Estimated by a model fitted to DFT

According to estimated r2SCAN+rVV10, Pm-3n Mo3Ge(111) on P-3m1 HfS2(0001) (remark: this method failed a lab check: work of separation) has a work per unit area to separate the interface into two free surfaces of 1.68 J/m2.